Formula  Space group  Functional  Interband imaginary permittivity ε″ at 5 eV
Mo3GaC2  P-6m2  ML-r²SCAN  12.8
HfVNi  P21/m, monoclinic  ML-r²SCAN  9.5
Hf2Al2Pd  Cmmm  ML-r²SCAN  9.4
Mg20HgPt3Au24  I4132  ML-r²SCAN  3.77
Ni2RhPt3  P-4m2, tetragonal  ML-r²SCAN  5.06
Sr2MgIr3As4  P-4m2, tetragonal  ML-r²SCAN  7.51
Ca2Pt3CuGa4  P-4m2  ML-r²SCAN  5.74
BaPdZn2Ga  Imm2  ML-r²SCAN  4.83
AlAu2Cu  P63/mmc, hexagonal  ML-r²SCAN  4.91
Ti2Mo6Al  C2/m  ML-r²SCAN  13.9
Mg2PdZn3  R-3m, rhombohedral  ML-r²SCAN  4.48
Hf2Mn4InAu  P-3m1, trigonal  ML-r²SCAN  8.8
HfPd2Zn  Fm-3m, cubic  ML-r²SCAN  10.7
Rh2Pt9Au  P4/mmm, tetragonal  ML-r²SCAN  4.55
Zn7Ga3  P-1  ML-r²SCAN  2.25
TaFeCoPd  Pmmm  ML-r²SCAN  8.9
PtCaCuGe2Si  Fmmm, orthorhombic  ML-r²SCAN  8.10
Ca5MnAl2  I4/mcm, tetragonal  ML-r²SCAN  3.68
PtIr  C2/m, monoclinic  ML-r²SCAN  5.11
SrCaAuGe  F-43m, cubic  ML-r²SCAN  5.08
Sc6Ga10Sn2Rh2O  P-62m  ML-r²SCAN  9.9
OScRh6  P4/mmm, tetragonal  ML-r²SCAN  7.44
Mg5Zr10Sb2P3  I4/mmm  ML-r²SCAN  9.3
CaIr2SnSi  P4/nmm, tetragonal  ML-r²SCAN  6.45